Estimates for ideal, clean interfaces

ML-predicted r2SCAN+rVV10 predicts that cubic ScPtSb(110) covered by tetragonal MnIr(110) (remark: this method failed a lab check: work of separation) has a work of separation of 3.19 J/m².

ML-predicted r2SCAN+rVV10 predicts that Pnma NiGe(001) on R-3m PtCoO2(11-20) has a work of separation of 2.57 J/m².

ML-predicted r2SCAN+rVV10 predicts that Fm-3m Rh(111) on Fm-3m Co2FeAl(110) has a work of separation of 4.81 J/m².

ML-predicted r2SCAN+rVV10 gives P6/mmm YCu5(0001) on P6422 TaSi2(0001) a work of separation of 4.37 J/m².